Rough figures, taken from calculations and perturbed at random

With approximate r2SCAN, we obtain for In on Co moving with a neighbouring V_Co in CoSi2 (Fm-3m) (fluorite-type) a diffusion barrier (in all three dimensions) of 2.96 eV.

Calculations on La on interstitial sites, q = +3 in BeO (wurtzite) with approximate r2SCAN yield a diffusion barrier (in all three dimensions) of 2.77 eV.